Estimates for ideal, clean interfaces

[surrogate r²SCAN+rVV10] orthorhombic LaRh(010) grown on fcc Pt(111): work of interfacial separation = 3.53 J m⁻²
[surrogate r²SCAN+rVV10] β′-TaRu(101) grown on fcc Cu(111): work of interfacial separation = 3.99 J m⁻²
[surrogate r²SCAN+rVV10] tetragonal Ta₂Si(112) grown on trigonal V₆C₅(0001): work of interfacial separation = 5.35 J m⁻²
[surrogate r²SCAN+rVV10] cubic Fe₄N(100) grown on bcc Mo(111): work of interfacial separation = 5.04 J m⁻²
[surrogate r²SCAN+rVV10] cubic AlAs(110) grown on rhombohedral MgAl₂Se₄(0001): work of interfacial separation = 0.18 J m⁻²
[surrogate r²SCAN+rVV10] tetragonal PbF₄(001) grown on rock-salt LiI(110): work of interfacial separation = 0.78 J m⁻²
[surrogate r²SCAN+rVV10] cubic ScSb(100) grown on tetragonal TiAl₃(112): work of interfacial separation = 1.6 J m⁻²
[surrogate r²SCAN+rVV10] Pnma BaCl2(001) on Fm-3m BaS(100): work of interfacial separation = 0.46 J m⁻²